Formula; Theory; Remark; Band offset VBM(first layer) − VBM(second layer) [eV]
In0.1875Ga0.8125As0.3125Sb0.6875/InAlP (In fraction 0.75) heterostructure, coherently strained to (001)-oriented InAs; ML-HSE06+SOC; this method failed a lab check; 0.8
ZnS0.5625Te0.4375/Al0.8125Ga0.1875As0.375P0.625 on GaAs(001); ML-HSE06+SOC; this method failed a lab check; 0.1
GaAs0.4375Sb0.5625/Hg0.25Zn0.75S on Zn0.625Cd0.375Se(001); ML-HSE06+SOC; this method failed a lab check; 1.5
In0.625Ga0.375As0.5625P0.4375/GaAs0.875P0.125 on GaAs(001); ML-HSE06+SOC; this method failed a lab check; 0.0
InGaAs (In fraction 0.8125)/In0.3125Al0.6875As0.9375P0.0625 heterostructure, coherently strained to (001)-oriented In0.5Al0.5As; ML-HSE06+SOC; this method failed a lab check; 0.4
GaP/Al0.875Ga0.125P on Al0.9375Ga0.0625P(001); ML-HSE06+SOC; this method failed a lab check; 0.5
In0.625Al0.0625Ga0.3125As0.8125Sb0.1875/In0.5625Ga0.4375As0.8125Sb0.1875 heterostructure, coherently strained to (110)-oriented InP; ML-HSE06+SOC; this method failed a lab check; 0.0
GaAs0.0625Sb0.9375/In0.6875Al0.125Ga0.1875As on GaAs(110); ML-HSE06+SOC; this method failed a lab check; 0.9